Q: What does ML-r²SCAN give for a V_Sn⁰ center in monoclinic Ga1 Sc2 Sn1 (P2_1/m) (Sn-rich chemical potentials)?
A: The defect formation energy is 2.68 eV.

Task: estimate the ML-r²SCAN result for a V_O⁰ center in trigonal Co1 K1 O8 Tc2 (P-3) (O-rich chemical potentials).
Answer: defect formation energy 3.37 eV

Q: What does ML-r²SCAN give for a V_O⁰ center in Dion–Jacobson layered perovskite CsBiNb2O7 (O-rich chemical potentials)?
A: The defect formation energy is 4.29 eV.

Q: What does ML-r²SCAN give for a V_Ti⁰ center in orthorhombic As3 Ti5 (Pnma) (Ti-rich chemical potentials)?
A: The defect formation energy is 1.09 eV.

Q: What does ML-r²SCAN give for a Vac_V⁰ center in tetragonal Cr1 Ir4 V3 (P4/mmm) (V-rich chemical potentials)?
A: The defect formation energy is 2.76 eV.

Task: estimate the ML-r2SCAN+rVV10 result for a neutral Te vacancy in Bi2AuTe5 (R-3m) (Te-rich).
Answer: defect formation energy 0.50 eV

Task: estimate the ML-r2SCAN+rVV10 result for a neutral Se vacancy in Sr2ThSe2 (P4/nmm) (Se-rich).
Answer: defect formation energy 4.97 eV

Task: estimate the ML-r2SCAN+rVV10 result for a V_S⁰ center in monoclinic Pb2 S1 (C2/m) (S-rich chemical potentials).
Answer: defect formation energy 1.91 eV

Task: estimate the ML-r²SCAN result for a V_H⁰ center in monoclinic C10H20O6 (P2_1) (H-rich chemical potentials).
Answer: defect formation energy 1.73 eV

Q: What does ML-r²SCAN give for a V_O⁰ center in triclinic Cu1 Lu1 O6 Y2 (P-1) (O-rich chemical potentials)?
A: The defect formation energy is 2.17 eV.

Task: estimate the ML-LDA result for a V_Pd⁰ center in tetragonal Mo1 Pd2 (I4/mmm) (Pd-rich chemical potentials).
Answer: defect formation energy 2.07 eV

Q: What does ML-r²SCAN give for a V_Zn⁰ center in orthorhombic La1 Pd1 Zn4 (Cmcm) (Zn-rich chemical potentials)?
A: The defect formation energy is 0.93 eV.

Q: What does ML-r²SCAN give for a neutral Ni vacancy in Ru3PdNi2Pt6 (P4/mmm) (Ni-rich)?
A: The defect formation energy is 1.19 eV.

Task: estimate the ML-r²SCAN result for a neutral Ac vacancy in AcFeN3 (P-1) (Ac-rich).
Answer: defect formation energy 5.33 eV

Task: estimate the ML-r²SCAN result for a V_O⁰ center in tetragonal Hg1 K1 O2 Rb1 (I4mm) (O-rich chemical potentials).
Answer: defect formation energy 2.29 eV

Task: estimate the ML-r²SCAN result for a V_O⁰ center in hexagonal Fe1 O12 Re3 (P6_3/m) (O-rich chemical potentials).
Answer: defect formation energy 3.26 eV